Machine-learning estimates for known or invented materials.

We ran ML-r2SCAN on hexagonal Co2 Cu3 Ga4 Hf4 Zn3 (P6<sub>3</sub>/mmc) and found that its plasma frequency is 2.24 eV.
When rhombohedral C2 F6 O6 S2 Sr1 (R-3) is calculated with ML-HSE06, the predicted band gap is 8.67 eV.
We ran ML-r2SCAN+D4 on monoclinic O1 Se5 (C2) and found that its shear modulus is 10.3 GPa.
We ran ML-r2SCAN with HSE06 band edges on an Ag<sub>O</sub> center in zincospiroffite (Zn<sub>2</sub>Te<sub>3</sub>O<sub>8</sub>) (growth conditions most conducive to defect formation) (remark: further charges may be stable) and found that its formation energy with Fermi level in mid gap is 2.20 eV.
We ran ML-r2SCAN+rVV10 on trigonal As2 Cs2 Ge1 S6 (P-3m1) and found that its predicted band gap is 0.55 eV.
We ran ML-r2SCAN on orthorhombic Cu1 Nb1 S4 Zr1 (Imma) and found that its plasma frequency is 2.26 eV.
We ran ML-r2SCAN on monoclinic Bi2 S14 W7 (Cm) and found that its electronic permittivity by r2SCAN is 12.4.
We ran ML-r2SCAN on Ni2CuAl3 (P4/mmm) and found that its shear modulus is 79 GPa.
We ran ML-HSE06 on the (302) surface of AlO(OH) (Pca21) (from the bulk band edges) and found that its ionization potential is 8.21 eV.
When hexagonal Ga3 N5 Zn1 Zr1 (P6<sub>3</sub>mc) is calculated with ML-DD-RSH-CAM with spin-orbit coupling, the predicted band gap is 2.88 eV.
We ran ML-r2SCAN on Ni alloyed with C (T = 700 K) and found that its free energy of segregation to grain boundaries is -0.80 eV.
When (Gd,Ga)O<sub>x</sub>-inserted amorphous SiO<sub>2</sub>/HfO<sub>2</sub> (inserted cations: 75% Gd, 25% Ga) is calculated with ML-r2SCAN (remark: a learned potential made the glass; this method failed a lab check; the HfO2 is largely crystalline), the threshold shift is -0.345 V.
We ran ML-r2SCAN+rVV10 on the (001) surface of BaCu3Se3 (C2/m) and found that its work function is 3.43 eV.
We ran ML-r2SCAN on the Ag<sub>3</sub>Sc/a-HfO<sub>2</sub> interface (remark: a learned potential made the glass; this method failed a lab check) and found that its effective work function is 3.56 eV.
We ran ML-r2SCAN on monoclinic Cu15 Ge8 Ir1 Si8 (Cm) and found that its shear modulus is 45.4 GPa.
We ran ML-r2SCAN+rVV10 on the (021) face of orthorhombic Au1 Rb1 S1 (Cmcm) and found that its surface energy is 0.36 J/m².